Estimates for ideal, clean interfaces

Pm-3m ScPt3(100) on I4/mmm Pt2Si(100) | ML-r2SCAN+rVV10 | separation work 3.65 J/m2
Pnma ZrPtGe (100) grown on Cmcm HfGe2 (010) | ML-r2SCAN+rVV10 | separation work 3.69 J/m2
anti-CdI2-type Ta2C (0001)/Ca (001) interface | ML-r2SCAN+rVV10 (remark: this method has passed no lab check, and failed one on pairs that react) | ideal work of separation (W_sep) 2.14 J/m2
I4/mmm Hf3Te2 (001) grown on Fm-3m Co (111) | ML-r2SCAN+rVV10 | separation work 1.01 J/m2
Pm-3m TmMg(110) on Fm-3m LaMg3(110) | ML-r2SCAN+rVV10 | separation work 2.02 J/m2
F-43m ZnS (111)A grown on Fm-3m PbSe (111) | ML-r2SCAN+rVV10 | separation work 0.43 J/m2
Cmcm CaAg(111) on P-6m2 LiPd(10-10) | ML-r2SCAN+rVV10 | separation work 2.42 J/m2
Pm-3m LaCd (100) grown on P-62m TaN (11-20) | ML-r2SCAN+rVV10 | separation work 3.14 J/m2